A fitted model's guesses for known or invented materials:

Q: What does ML-r2SCAN+rVV10 give for Mg8Cd3GeTe13 (space group Ama2)?
A: The cohesive energy is 2.92 eV/atom.

Task: estimate the ML-DFT (r2SCAN) result for YNiAu4 (space group F-43m).
Answer: cohesive energy 4.08 eV/atom

Task: estimate the ML-DFT (r2SCAN) result for NbW2V (space group Fm-3m).
Answer: cohesive energy 6.80 eV/atom

Q: What does ML-DFT (r2SCAN) give for TaFeS (space group P21/c)?
A: The cohesive energy is 5.74 eV/atom.